# Values estimated by a neural network for real and hypothetical materials

Crystal; Space group; Method; Cell volume per atom [Å3/atom]
RbBa3Mn2Se6; Immm; ML-r2SCAN; 32
Ca2SiSb6; No. 11; ML-r2SCAN; 31
In4Te2Se; No. 166; ML-PBEsol; 29
CsSiC3; No. 164; ML-r2SCAN; 20
Mo2Ga2Zn2Ti3Zr3; No. 164; ML-r2SCAN; 18
Ga2Ta4CN; No. 164; ML-r2SCAN; 14
Ir2Sc2Tm3AgO12; No. 1; ML-r2SCAN; 12
Al3B3Cl; No. 63; ML-r2SCAN; 14
AgRh4Ca2Sb3; No. 115; ML-r2SCAN; 20
Ni4Au3Ga; Im-3m; ML-r2SCAN; 13
MnPtTe2; Pnnm; ML-r2SCAN+rVV10; 24
In5Zn2Al2Ti7Ge; No. 215; ML-r2SCAN; 18
MgCu2SiO5; No. 12; ML-r2SCANh; 11
Sn4Fe3La; No. 166; ML-r2SCAN; 21
Al2Sr2Si3; No. 12; ML-r2SCAN; 24
SnTl2Te3; No. 12; ML-r2SCAN; 36